ML estimates for real and hypothetical materials

LiMgPt<sub>6</sub> [Fm-3m]
functional: ML-r2SCAN
ω<sub>p</sub>: 6.31 eV

CuAl<sub>5</sub>S<sub>8</sub> [Pcca]
functional: ML-r²SCAN+rVV10
compression modulus: 95 GPa

LaPdIn6 [P4/mmm], (001) surface
functional: ML-RPBE
RPBE-calculated carbon adsorption energy ΔE_C*: 3.38 eV

Zn<sub>2</sub>MoO<sub>4</sub> [C2/c], (010)-oriented surface, from the bulk band edges
functional: ML-r²SCAN+U
ionisation energy: 5.77 eV

CaThTe<sub>6</sub> [P-42<sub>1</sub>m], neutral vacant tellurium site (Va<sub>Te</sub>), Te-rich
functional: ML-r²SCAN+rVV10
E<sub>form</sub>: 0.49 eV

Sr<sub>2</sub>PdTiO<sub>6</sub> [Fm-3m]
functional: an ML model of an optimally tuned hybrid with spin-orbit coupling
estimated band gap E<sub>g</sub>: 2.36 eV

benitoite-type BaTiSi<sub>3</sub>O<sub>9</sub> (0001) on top of trigonal SnSe<sub>2</sub> (0001)
functional: ML-r²SCAN+rVV10 with HSE06 band edges
VBO (BaTiSi<sub>3</sub>O<sub>9</sub> relative to SnSe<sub>2</sub>): -1.77 eV

LuI3 [R-3c], (10-11) surface
functional: ML-r2SCAN
ionisation energy: 6.69 eV

KMnTiSe<sub>3</sub> [P-1], selenium on the manganese site (Se<sub>Mn</sub>)
functional: ML-r²SCAN+rVV10 with HSE06 band edges
remark: further charges may be stable
(+1/0) level relative to the valence band maximum: 0.33 eV

C2/m Nb2Se(001) on R-3c Al2O3(01-12)
functional: ML-r²SCAN+rVV10 with HSE06 band edges
remark: this method failed a lab check
Φ<sub>Bn</sub>: 3.64 eV

Ba0.5Ca0.5HfO3/Ba0.5Pb0.5TiO3 on LaAl0.25In0.75O3(001)
functional: an ML model of a dielectric-dependent hybrid+SOC
remark: this method failed a lab check
CBO (Ba<sub>0.5</sub>Pb<sub>0.5</sub>TiO<sub>3</sub> relative to Ba<sub>0.5</sub>Ca<sub>0.5</sub>HfO<sub>3</sub>): -2.18 eV

hexagonal Ti (0001) deposited on tetragonal Sr<sub>4</sub>P<sub>2</sub>O (001)
functional: ML-r²SCAN+rVV10 with HSE06 band edges
remark: this method failed a lab check
Φ<sub>Bn</sub>: -0.11 eV

WSeS [R3m], S vacancy
functional: ML-DD-RSH-CAM
remark: further charges may be stable
acceptor ionization energy (0/-1): 1.05 eV

PtAg<sub>14</sub>Au [Amm2]
functional: ML-r2SCAN
resistivity ρ at 300 K: 3.60 micro-ohm cm

Mg(0001) on CaSnO3(001) (orthorhombic perovskite structure)
functional: ML-r²SCAN+rVV10
remark: this method failed a lab check
W<sub>sep</sub>: 2.56 J/m²

TiMn2 [P6/mmm], Mn migration by the vacancy mechanism, path: the easiest
functional: ML-r²SCAN on a learned potential's paths
E<sub>mig</sub>: 0.96 eV

HfGa2Sn6 [C2/m]
functional: ML-r2SCAN
ω<sub>p</sub>: 4.86 eV

a-Si<sub>0.51</sub>La<sub>0.49</sub>O<sub>1.25</sub>N<sub>0.33</sub>
functional: ML-r2SCAN
remark: a learned potential made the glass
formation energy E<sub>f</sub>: -2.94 eV/atom

orthorhombic ScAlO<sub>3</sub> (100) on top of monoclinic In<sub>2</sub>Ge<sub>2</sub>O<sub>7</sub> (110)
functional: ML-r²SCAN+rVV10 with HSE06 band edges
VBO (ScAlO<sub>3</sub> relative to In<sub>2</sub>Ge<sub>2</sub>O<sub>7</sub>): 0.36 eV

CsFeSe<sub>2</sub> [C2/c], native cesium interstitial (Cs<sub>i</sub>)
functional: ML-r²SCAN with HSE06 band edges
remark: further charges may be stable
(+1/0) level relative to the valence band maximum: 1.77 eV

Sc4As [P2/m]
functional: ML-r2SCAN
estimated band gap E<sub>g</sub>: 0.00 eV

InPa<sub>3</sub>N<sub>6</sub> [Cmc2<sub>1</sub>]
functional: ML-r²SCANh
remark: without LO-TO splitting
highest-frequency Γ mode without LO–TO splitting: 710 1/cm

MnPd<sub>9</sub>Cu<sub>2</sub> [Pmm2]
functional: ML-r2SCAN
ω<sub>p</sub>: 4.48 eV

a-Si<sub>82</sub>Ni<sub>18</sub>
functional: ML-r2SCAN
remark: a learned potential made the glass; the modulus is about 15% above a fully relaxed glass's
modulus of elasticity: 104 GPa